Estimates for ideal, clean interfaces

Fm-3m LuS(100) on I4mm Pb2ZrTiO6(110) [perovskite (100)] by ML-estimated r2SCAN+rVV10 (remark: this method failed a lab check: work of separation) => work of separation W_sep 1.6 J m-2
HfSiO4(101) covered by CuPd(110) by ML-estimated r2SCAN+rVV10 (remark: this method failed a lab check: a work of adhesion's change between two substrates) => work of separation W_sep 1.3 J m-2
PbFCl-type CaHBr(001) with a bcc K(111) overlayer by ML-estimated r2SCAN+rVV10 (remark: this method failed a lab check: work of separation) => work of separation W_sep 0.2 J m-2
orthorhombic MgSiN2(010) with a trigonal Sb2Te(0001) overlayer by ML-estimated r2SCAN+rVV10 (remark: this method failed a lab check: work of separation) => work of separation W_sep 0.4 J m-2
orthorhombic LaCrO3(110) with a monoclinic ZnSiO3(100) overlayer by ML-estimated r2SCAN+rVV10 => work of separation W_sep 1.8 J m-2
tetragonal MnF2(100) with a trigonal GeO2(10-10) overlayer by ML-estimated r2SCAN+rVV10 => work of separation W_sep 1.4 J m-2
P63/mmc SrCuAs(0001) on Pmn21 Ag3PS4(010) by ML-estimated r2SCAN+rVV10 => work of separation W_sep 0.9 J m-2
cubic Rb2O(111) with a trigonal Tm2O2S(0001) overlayer by ML-estimated r2SCAN+rVV10 => work of separation W_sep 0.5 J m-2
I4/mcm Pt3Ge(112) on Cmce BaSiN2(010) by ML-estimated r2SCAN+rVV10 (remark: this method failed a lab check: work of separation) => work of separation W_sep 1.5 J m-2
WC-type MoP(10-10) with a cubic CoSi2(111) overlayer by ML-estimated r2SCAN+rVV10 => work of separation W_sep 2.4 J m-2
I-4 Zr3Te(101) on P4/mmm MnPt(110) by ML-estimated r2SCAN+rVV10 => work of separation W_sep 3.2 J m-2
P63/mmc Cr2AlC(0001) on P63/mmc Pt2Si3(0001) by ML-estimated r2SCAN+rVV10 => work of separation W_sep 4.3 J m-2